compound  space group  method  estimated E_gap [eV]
Zn2GeS4  P-62m  ML-r2SCAN+rVV10  1.66